A fitted model's guesses for possibly hypothetical materials (not calculations).

[ML-r2SCAN with HSE06 band edges] BaCu2SnS4 [C2], S vacancy, in the growth that favours it most (remark: further charges may be stable): formation energy ΔE_f with the Fermi level at the center of the bandgap = 1.06 eV
[ML-r2SCAN with HSE06 band edges] YInO3 [P63cm], Zn on In's site, in the growth that favours it most (remark: further charges may be stable): formation energy ΔE_f with the Fermi level at the center of the bandgap = 0.92 eV
[an ML model of the study of a defect (r2SCAN+rVV10, against HSE06's band edges)] MgAg2SiS4 [I-42m], substitutional As impurity at the S site (remark: further charges may be stable): defect formation energy for a midgap Fermi level, minimized over the allowed atomic chemical potentials = 1.28 eV
[ML-r2SCAN+rVV10 with HSE06 band edges] HgGa4As4Se [R3m], Cu on As's site, in the growth that favours it most (remark: further charges may be stable): formation energy ΔE_f with the Fermi level at the center of the bandgap = 1.89 eV